Estimated by a model fitted to DFT

surrogate r²SCAN+rVV10 predicts that orthorhombic PdSi(011) on top of anti-ThCr2Si2-type Gd2BiO2(101) has a separation work of 1.59 J m⁻².

surrogate r²SCAN+rVV10 gives cubic Fe(100) on top of mullite-type Bi2Al4O9(001) (remark: this method failed a lab check: work of separation) a separation work of 0.94 J m⁻².